Properties predicted by machine learning for real and hypothetical materials.

ML-r²SCAN predicts that BaAlBO₄ (space group Pnma) has a wavenumber ν̃ of the most intense IR line of 970 1/cm.
ML-r²SCAN+U and HSE06 gives Sr₈Al₄Mo₄Cl₃O₂₁ (space group I4/mmm) a wavenumber ν̃ of the most intense IR line of 558 1/cm.
ML-r²SCAN predicts that TiZn₃SO₈ (space group Pmn2₁) has a wavenumber ν̃ of the most intense IR line of 885 1/cm.
ML-r²SCAN predicts that titanium nickel silicide (TiNiSi) (space group F4̄3m) has a wavenumber ν̃ of the most intense IR line of 326 1/cm.
ML-r²SCAN+U and HSE06 gives TiAsO4 (space group C2/m) a wavenumber ν̃ of the most intense IR line of 557 1/cm.
ML-r²SCAN gives La₃AsTe₆ (space group Cmc2₁) a wavenumber ν̃ of the most intense IR line of 120 1/cm.
ML-r²SCAN+rVV10 and r²SCAN predicts that Ag2MgSiTe3S (space group Cm) has a wavenumber ν̃ of the most intense IR line of 442 1/cm.
ML-r²SCAN predicts that gadolinium aluminum tungsten oxide (GdAlWO₆) (space group P3̄1c) has a wavenumber ν̃ of the most intense IR line of 441 1/cm.
ML-r²SCAN gives AgGaGe₂O₆ (space group C2/c) a wavenumber ν̃ of the most intense IR line of 779 1/cm.
ML-r²SCAN gives Bi₄As₃PO₁₆ (space group Pc) a wavenumber ν̃ of the most intense IR line of 863 1/cm.
ML-PBEsol+U predicts that lanthanum gallium oxide (La₄Ga₆O₁₅) (space group Ima2) has a wavenumber ν̃ of the most intense IR line of 440 1/cm.
ML-r²SCAN+U and HSE06 predicts that lithium manganese hafnium oxide (Li₄MnHfO₆) (space group P2) has a wavenumber ν̃ of the most intense IR line of 395 1/cm.
ML-r²SCAN+U and HSE06 predicts that lanthanum zinc manganese oxide (La₂ZnMnO₆) (space group C2/m) has a wavenumber ν̃ of the most intense IR line of 393 1/cm.
ML-r²SCAN+U and HSE06 gives Gd2ZrV3P2Se6O8 (space group P-1) a wavenumber ν̃ of the most intense IR line of 720 1/cm.
ML-r²SCAN gives PrSb₃S₆ (space group P2₁/m) a wavenumber ν̃ of the most intense IR line of 142 1/cm.
ML-r²SCAN+U and HSE06 predicts that CaGeNb₄O₁₂ (space group C2/c) has a wavenumber ν̃ of the most intense IR line of 443 1/cm.